Rough figures, taken from calculations and perturbed at random

* monoclinic HfO2 (P21/c), Al on Hf's site next to Ta on Hf's site: approximate HSE06 hybrid DFT transition level ε(-/2-) measured down from the CBM 0 eV